# Learned estimates of DFT results for materials that may not exist (not simulated directly)

| Compound | Functional | Remark | Estimated optical band gap (Tauc) [eV] |
|---|---|---|---|
| amorphous B-S-Si-Te (19 at.% S, 17 at.% Si and 16 at.% Te, balance B) | ML-r²SCAN with HSE06's shift | a learned potential made the glass; this method failed a lab check | 1.74 |
| amorphous zinc tin lanthanum oxide (Zn0.59Sn0.23La0.18O1.32) | ML-r²SCAN with HSE06's shift | a learned potential made the glass; this method failed a lab check | 2.80 |
| amorphous boron hafnium oxide (B0.51Hf0.49O1.745) | ML-r²SCAN with HSE06's shift | a learned potential made the glass; this method failed a lab check | 5.97 |
| amorphous hafnium silicon phosphorus oxide (Hf0.79Si0.11P0.1O2.05) | ML-r²SCAN with HSE06's shift | a learned potential made the glass; this method failed a lab check | 5.69 |
| amorphous titanium aluminum oxide (Ti0.59Al0.41O1.795) | ML-r²SCAN with HSE06's shift | a learned potential made the glass; this method failed a lab check | 4.14 |
| amorphous LaON (43 at.% La, 42.2 at.% O and 14.8 at.% N) | ML-r²SCAN with HSE06's shift | a learned potential made the glass; this method failed a lab check | 2.87 |
| amorphous HfZrYON (28.7 at.% Hf, 6.4 at.% Zr, 2.6 at.% Y, 37.9 at.% O and 24.3 at.% N) | ML-r²SCAN with HSE06's shift | a learned potential made the glass; this method failed a lab check | 3.36 |
| amorphous hafnium aluminum lanthanum yttrium oxide (Hf0.35Al0.31La0.22Y0.12O1.675) | ML-r²SCAN with HSE06's shift | a learned potential made the glass; this method failed a lab check | 5.67 |
| amorphous Sn61Si17Hf12In10 oxide | ML-r²SCAN with HSE06's shift | a learned potential made the glass; this method failed a lab check | 2.96 |
| amorphous S-Sb-Te (12 at.% Sb and 7 at.% Te, balance S) | ML-r²SCAN with HSE06's shift | a learned potential made the glass; this method failed a lab check | 1.61 |
| amorphous lanthanum bismuth scandium titanium oxide (La0.41Bi0.28Sc0.23Ti0.08O1.54) | ML-r²SCAN with HSE06's shift | a learned potential made the glass; this method failed a lab check | 3.59 |
| amorphous tantalum tungsten lutetium oxide (Ta0.51W0.44Lu0.05O2.67) | ML-r²SCAN with HSE06's shift | a learned potential made the glass; this method failed a lab check | 4.17 |
| amorphous Ge-Se-Sb-Si (31 at.% Se, 8 at.% Sb and 5 at.% Si, balance Ge) | ML-r²SCAN with HSE06's shift | a learned potential made the glass; this method failed a lab check | 0.53 |
| amorphous Ge-Te-Sn-Se (41 at.% Te, 13 at.% Sn and 5 at.% Se, balance Ge) | ML-r²SCAN with HSE06's shift | a learned potential made the glass; this method failed a lab check | 0.33 |
| amorphous Ti-Te-P-Sb (21 at.% Te, 21 at.% P and 15 at.% Sb, balance Ti) | ML-r²SCAN with HSE06's shift | a learned potential made the glass; this method failed a lab check | 1.76 |
| amorphous silicon titanium hafnium yttrium oxide (Si0.31Ti0.25Hf0.24Y0.2O1.9) | ML-r²SCAN with HSE06's shift | a learned potential made the glass; this method failed a lab check | 4.49 |